Surrogate-model predictions

| Crystal | Symmetry | Case | Functional | Result |
|---|---|---|---|---|
| HfZrO4 | Pc | interstitial H next to interstitial Li, an ordered alloy | estimated HSE06 | binding energy (positive if they attract) (H_i(-1) + Li_i(-1) → H_i–Li_i(-2)) 0.36 eV |
| wurtzite GaN | P63mc | complex of Si on the Ga site and W in place of one Ga atom | ML-estimated HSE06 | binding energy at E_F = the conduction band's bottom 0.13 eV |
| corundum (Al2O3) | - | single Na interstitial with one Ca atom in place of a host Al atom as its nearest neighbour | ML-predicted HSE06 | complex binding energy with E_F at mid-gap 0.61 eV |
| β-Ga2O3 | - | Co_i interstitial beside B at a Ga site | ML-HSE06 | energy lowering upon pairing, B_Ga(+1) + Co_i(+2) → B_Ga–Co_i(+3) 0.4 eV |
| monoclinic HfO2 | P21/c | O on Hf's site next to interstitial O | ML-predicted HSE06 | binding energy (positive if they attract) (O_Hf(+1) + O_i(0) → O_Hf–O_i(+1)) 1.04 eV |
| A-type La2O3 | - | complex formed by interstitial vanadium and an O interstitial | surrogate HSE06 | binding energy (positive if they attract) (between neutral defects) 3.89 eV |
| zinc-blende GaAs | F-43m | Be_Ga-In_Ga complex | ML-estimated HSE06 | binding energy (positive if they attract) (Be_Ga(-1) + In_Ga(0) → Be_Ga–In_Ga(-1)) 0.02 eV |
| rutile TiO2 | - | Sn on the Ti sublattice in the first coordination shell of interstitial Cr | ML-estimated HSE06 | energy released by the reaction Sn_Ti(0) + Cr_i(+3) + h⁺ → Sn_Ti–Cr_i(+4) -0.06 eV |
| bixbyite In2O3 | Ia-3 | Se occupying one O site next to a vacancy left by a missing O atom | ML-HSE06 | binding energy associated with Se_O(0) + v_O(+2) → Se_O–v_O(+2) 0.61 eV |
| germanium | - | C atom at an interstitial site paired with a Li interstitial | ML-estimated HSE06 | energy lowering upon pairing, C_i(0) + Li_i(+1) → C_i–Li_i(+1) 0.65 eV |
| hafnon (HfSiO4) | - | nearest-neighbor pair of a phosphorus atom occupying a silicon site and niobium on the hafnium site | ML-HSE06 | neutral complex dissociation energy 2.12 eV |
| α-quartz GeO2 | - | Fe_Ge substitution paired with substitutional molybdenum on the germanium sublattice | ML-HSE06 | binding energy (positive if they attract) (Fermi level at mid-gap) 1.23 eV |
| wurtzite ZnO | - | Mo_Zn substitution paired with silicon substituting for zinc | ML-HSE06 | neutral-state association energy -0.29 eV |
| alpha-quartz SiO2 | P3221 | As-on-Si substitution as a nearest neighbour of the Fe_i defect | estimated HSE06 | energy lowering upon pairing, As_Si(-1) + Fe_i(0) → As_Si–Fe_i(-1) 0.83 eV |
| β-Si3N4 | - | Ta at a site normally held by Si as a nearest neighbour of a single O interstitial | surrogate HSE06 | binding energy for all-neutral constituents 2.88 eV |
| diamond cubic Si | Fd-3m | nearest-neighbour configuration of a single N interstitial and interstitial Cu | ML-predicted HSE06 | defect-pair binding energy for Cu_i(+1) + N_i(-1) → Cu_i–N_i(0) 1.48 eV |
| 4H-SiC | - | Al_Si-N_i complex | surrogate HSE06 | pair binding energy at total charge +2 1.42 eV |